ML-r2SCAN gives the (131) face of orthorhombic AsMg2N3 [Cmc21] an IP of 5.1 eV. ML-r2SCAN+rVV10 with HSE06 band edges gives I4/mcm Ta5Ge3(101) on Pca21 HfO2(110) (remark: this method failed a lab check) an electron injection barrier of 1.9 eV. an ML model of a learned potential predicts that amorphous Al0.53Y0.27Si0.12Sc0.08O1.56 has a dens. of 3.6 g/cc. ML-r2SCAN+rVV10 predicts that monolayer MoS2 on IrTe2 has an energy per unit area to separate the interface into unrelaxed slabs of 0.3 J m⁻². ML-vdW-DF3-opt2 predicts that hexagonal dimagnesium stannide [P63/mmc] has an estimated band gap of 0.0 eV. ML-r2SCAN with HSE06 band edges predicts that a Nb_La center in t-lanthanum orthoniobate (remark: further charges may be stable) has a (+/0) level relative to the valence band maximum of 4.1 eV. ML-r2SCAN+rVV10 predicts that Mg2Sn(111) on a ScPdSb(110) substrate (remark: this method failed a lab check) has a work per unit area to separate the interface into two free surfaces of 1.3 J m⁻². ML-RPBE gives the (001) face of orthorhombic RhV11 [Immm] a DFT-RPBE CO adsorption energy of -2.6 eV.